Surrogate-model predictions

When MgBr2(0001) [P-3m1] covered by Cr3C2(001) [Pnma] is calculated with ML-predicted r2SCAN+rVV10 (remark: this method failed a lab check: work of separation), the work of separation (WoS) is 0.38 J m-2.
When I4/mmm Gd2BiO2(101) on Im-3m V(110) is calculated with ML-predicted r2SCAN+rVV10, the work of separation (WoS) is 2.66 J m-2.
When SnF4(001) [I4/mmm] covered by ScAl3(111) [Pm-3m] is calculated with ML-predicted r2SCAN+rVV10 (remark: this method failed a lab check: work of separation), the work of separation (WoS) is 1.71 J m-2.
When Fdd2 Y3Ge5(001) on P4/nmm PrOCl(001) is calculated with ML-predicted r2SCAN+rVV10 (remark: this method failed a lab check: work of separation), the work of separation (WoS) is 0.49 J m-2.
When P63/mmc VP(10-10) on I4/mmm La2BiO2(103) is calculated with ML-predicted r2SCAN+rVV10, the work of separation (WoS) is 1.01 J m-2.
When Ca3PN(110) [Pm-3m] covered by HoTl(111) [Pm-3m] is calculated with ML-predicted r2SCAN+rVV10 (remark: this method failed a lab check: work of separation), the work of separation (WoS) is 1.44 J m-2.
When LaPd3(100) [Pm-3m] covered by AcH2(111) [Fm-3m] is calculated with ML-predicted r2SCAN+rVV10, the work of separation (WoS) is 2.72 J m-2.
When ZrSi2(021) [Cmcm] covered by MoP(10-11) [P-6m2] is calculated with ML-predicted r2SCAN+rVV10, the work of separation (WoS) is 3.02 J m-2.
We ran ML-predicted r2SCAN+rVV10 on TaB2(10-11) [P6/mmm] covered by Nb3Au(110) [Pm-3n] and found that its work of separation (WoS) is 4.21 J m-2.
When CaGa4O7(100) [C2/c] covered by Ta2C(10-10) [P-3m1] is calculated with ML-predicted r2SCAN+rVV10 (remark: this method failed a lab check: work of separation), the work of separation (WoS) is 3.26 J m-2.
When VTc(110) [Pm-3m] covered by MgPd(111) [Pm-3m] is calculated with ML-predicted r2SCAN+rVV10, the work of separation (WoS) is 3.52 J m-2.
We ran ML-predicted r2SCAN+rVV10 on Hf(0001) in contact with LaGaO3(120) (remark: this method failed a lab check: a work of adhesion's change between two substrates) and found that its interfacial cleavage energy is 2.94 J m-2.
When La(111) in contact with TiC(001) is calculated with ML-predicted r2SCAN+rVV10 (remark: this method has passed no lab check, and failed one on pairs that react), the interfacial cleavage energy is 2.32 J m-2.
We ran ML-predicted r2SCAN+rVV10 on P63/mmc Hf(10-10) on I41/a CaMoO4(001) (remark: this method failed a lab check: work of separation) and found that its work of separation (WoS) is 3.31 J m-2.
When AgIn5Se8(001) [P-42m] covered by Ba2Nb5O9(001) [P4/mmm] is calculated with ML-predicted r2SCAN+rVV10 (remark: this method failed a lab check: work of separation), the work of separation (WoS) is 1.04 J m-2.
We ran ML-predicted r2SCAN+rVV10 on Bi(01-12) [R-3m] covered by MgPd(110) [Pm-3m] and found that its work of separation (WoS) is 1.44 J m-2.
When Pm-3m LaPd3(110) on P63/mmc Sr(0001) is calculated with ML-predicted r2SCAN+rVV10, the work of separation (WoS) is 2.31 J m-2.
When Nb(110) [Im-3m] covered by LaCuO3(11-20) [R-3c] is calculated with ML-predicted r2SCAN+rVV10, the work of separation (WoS) is 5.93 J m-2.
We ran ML-predicted r2SCAN+rVV10 on MgF2(110) [P42/mnm] covered by Cr2AlC(0001) [P63/mmc] (remark: this method failed a lab check: work of separation) and found that its work of separation (WoS) is 0.71 J m-2.
We ran ML-predicted r2SCAN+rVV10 on SrHCl(001) [P4/nmm] covered by CuAl2(110) [I4/mcm] (remark: this method failed a lab check: work of separation) and found that its work of separation (WoS) is 0.34 J m-2.
When BeSe(111)A [F-43m] covered by PdCoO2(0001) [R-3m] is calculated with ML-predicted r2SCAN+rVV10 (remark: this method failed a lab check: work of separation), the work of separation (WoS) is 2.45 J m-2.
When TaSi2(0001) [P6422] covered by Au(111) [Fm-3m] is calculated with ML-predicted r2SCAN+rVV10, the work of separation (WoS) is 2.72 J m-2.
When SiS2(100) [Ibam] covered by YPt2(111) [Fd-3m] is calculated with ML-predicted r2SCAN+rVV10 (remark: this method failed a lab check: work of separation), the work of separation (WoS) is 1.81 J m-2.
When I-42m V3S(101) on Cmce Ga(100) is calculated with ML-predicted r2SCAN+rVV10, the work of separation (WoS) is 2.38 J m-2.